Formula  Space group  Method  Crystal binding energy relative to isolated atoms [eV atom⁻¹]
Sn2Pd7Sb12  Cmce  ML-r²SCAN  3.47
orthorhombic Zr$_3$Be$_4$Te$_4$Rh  Cmmm  ML-r2SCAN+rVV10  4.77
tetragonal LiSc$_3$O$_2$N$_2$  P$\bar{4}$m2  ML-r²SCAN  6.27
ScMgRh2Au2  P-3m1  ML-r²SCAN  4.55
tetragonal YIn$_3$  I4/mmm  ML-r²SCAN  3.29
Ba2Sc2SnAs2  Amm2  ML-r2SCAN+rVV10  4.39
monoclinic Hf$_4$ON  P2/m  ML-r2SCAN+rVV10  7.39
monoclinic La$_6$AlZnRh$_2$  P2/m  ML-r²SCAN  4.41